These calculated values have been blurred a little, so none is exact

We ran approximate HSE06 on substitutional Sc on the Si site complexed with substitutional vanadium on the Si site in 4H-SiC and found that its complex binding energy (Sc_Si¹⁻ + vanadium_Si⁰ → (Sc_Si-vanadium_Si)¹⁻, positive means attraction) is -0.07 eV.

We ran approximate HSE06 on substitutional Cl on the O site complexed with substitutional Li on the Zn site (Cl_O–Li_Zn) in wurtzite ZnO (P63mc) (remark: Li_Zn probably holds its hole too weakly here) and found that its complex binding energy (Cl_O¹⁺ + Li_Zn¹⁻ → (Cl_O-Li_Zn)⁰, positive means attraction) is 0.64 eV.

When substitutional Hf on the Ge site complexed with a vacancy on the Ge sublattice (Hf_Ge–V_Ge) in quartz-type GeO2 is calculated with approximate HSE06 (remark: Hf_Ge–v_Ge(-2) can rearrange into a lower defect; Hf_Ge–v_Ge(-4) may not be converged), the trap depth Ec − Et (2-/4-) is 0.88 eV.

We ran approximate HSE06 on migration of the S_O–V_O pair in β-Ga2O3 (charge state 0) and found that its [0 1 0] migration barrier is 3.53 eV.

When P at a substitutional site complexed with S at a substitutional site (P_C–S_C) in cubic diamond (C) is calculated with approximate HSE06, the complex binding energy (P_C¹⁺ + S_C¹⁺ → (P_C-S_C)²⁺, positive means attraction) is -1.81 eV.

When substitutional F on the O site complexed with substitutional Si on the Y site (F_O–Si_Y) in cubic Y2O3 is calculated with approximate HSE06, the complex binding energy (F_O¹⁺ + Si_Y¹⁺ → (F_O-Si_Y)²⁺, positive means attraction) is 0.2 eV.

We ran approximate HSE06 on substitutional Sn on the Hf site complexed with an O interstitial (Sn_Hf–O_i) in baddeleyite-type HfO2 and found that its complex binding energy (Sn_Hf⁰ + O_i¹⁺ → (Sn_Hf-O_i)¹⁺, positive means attraction) is 0.14 eV.

When Fe on Ga's site next to In on Ga's site in wurtzite GaN (P63mc) is calculated with approximate HSE06, the trap level Et − Ev (1+/0) is 0.78 eV.

When substitutional Sn on the In site complexed with a F interstitial defect (Sn_In–F_i) in monoclinic ZnGaInO4 (P2/m) (ordered alloy structure) is calculated with approximate HSE06 (remark: Sn_In–F_i(0) is lower with its parts further apart; Sn_In–F_i can rearrange into a lower defect; F_i can rearrange into a lower defect), the complex binding energy (Sn_In¹⁺ + F_i¹⁻ → (Sn_In-F_i)⁰, positive means attraction) is 0.28 eV.

We ran approximate HSE06 on diffusion of interstitial P in rutile TiO2 (charge state +5) (remark: In r2SCAN a form with the displaced host atom further from the guest, or the host further rearranged, lies up to 0.5 eV below the lowest compact form) and found that its [0 0 1] migration barrier is 0.89 eV.

When N on O's site next to N on O's site in alpha-quartz SiO2 (P3221) is calculated with approximate HSE06 (remark: the host may rearrange around N_O–N_O(0); N_O–N_O(0) may not be converged), the complex binding energy (N_O⁰ + N_O⁰ → (N_O-N_O)⁰, positive means attraction) is 1.32 eV.

When C on O's site next to F on O's site in alpha-Al2O3 (R-3c) is calculated with approximate HSE06 (remark: C_O–F_O(-1) has rearranged away from the named sites), the trap level Et − Ev (0/1-) is 4.94 eV.

We ran approximate HSE06 on substitutional Nb on the W site complexed with a vacancy on the W sublattice (Nb_W–V_W) in 2H-WS2 (P63/mmc) (remark: Nb_W–v_W(-3) may not be converged; v_W(-3) may not be converged) and found that its complex binding energy (EF at the CBM, positive means attraction) is -0.77 eV.

When diffusion of interstitial Ru in orthorhombic Si2N2O (charge state +1, unpaired electrons: 3) is calculated with approximate r²SCAN, the [0 0 1] migration barrier is 0.51 eV.

When diffusion of interstitial Pd in diamond-cubic Ge (charge state 0) is calculated with approximate HSE06, the migration energy (Em) for three-dimensional transport is 0.08 eV.

When diffusion of interstitial Ni in zincblende CdTe (charge state 0) is calculated with approximate HSE06 (remark: The lowest form's or the saddle's largest moves, in the smaller cell and then in HSE06, add up to over 0.8 Å, so HSE06's value is less sure), the migration energy (Em) for three-dimensional transport is 0.06 eV.

We ran approximate HSE06 on vanadium migration by the interstitial mechanism in SnO2 (P42/mnm) (rutile, charge +4, unpaired electrons: 1) and found that its [0 0 1] migration barrier is 0.72 eV.

We ran approximate HSE06 on substitutional Ca on the La site complexed with a vacancy on the La sublattice (Ca_La–V_La) in rhombohedral perovskite AlLaO3 (remark: Ca_La–v_La(-4) may not be converged) and found that its complex binding energy (Ca_La¹⁻ + V_La³⁻ → (Ca_La-V_La)⁴⁻, positive means attraction) is -0.39 eV.

When substitutional Hf on the In site complexed with an O interstitial (Hf_In–O_i) in bixbyite In2O3 (Ia-3) is calculated with approximate HSE06, the complex binding energy (EF at the CBM, positive means attraction) is 1.72 eV.

We ran approximate HSE06 on Al at a substitutional site complexed with a C interstitial defect (Al_Si–C_i) in diamond cubic Si (remark: Al_Si–C_i can rearrange into a lower defect) and found that its complex binding energy (neutral defects, positive means attraction) is 1.32 eV.

We ran approximate r²SCAN on Mg migration by the interstitial mechanism in Cu2O (Pn-3m) (cuprite, charge +2) (remark: The lowest form's or the saddle's largest moves, in the smaller cell and then in HSE06, add up to over 0.8 Å, so HSE06's value is less sure) and found that its migration energy (Em) for three-dimensional transport is 0.25 eV.

We ran approximate HSE06 on a H interstitial defect complexed with an O interstitial defect (H_i–O_i) in zincblende Si0.5Ge0.5 (ordered alloy structure) and found that its trap level Et − Ev (1+/1-) is 0.7 eV.

When Hf on La's site next to Hf on La's site in hexagonal La2O3 (P-3m1) is calculated with approximate HSE06, the trap level Et − Ev (2+/0) is 5.02 eV.

When diffusion of interstitial As in wurtzite AlN (charge state -1) is calculated with approximate r²SCAN, the migration energy (Em) for three-dimensional transport is 1.47 eV.